PbZr0.25Ge0.75O3/SrGeO3 on SrZr0.5Sn0.5O3(001); an ML model of a dielectric-dependent hybrid + spin-orbit coupling (remark: this method failed a lab check); electron barrier from PbZr0.25Ge0.75O3 into SrGeO3 -1.61 eV
β-AlInxGa1−xO3 (x = 0.5)/β-Al0.25In0.5Ga1.25O3 on β-Al1.25In0.25Ga0.5O3(001); an ML model of a dielectric-dependent hybrid + spin-orbit coupling (remark: this method failed a lab check); electron barrier from β-AlIn0.5Ga0.5O3 into β-Al0.25In0.5Ga1.25O3 -0.30 eV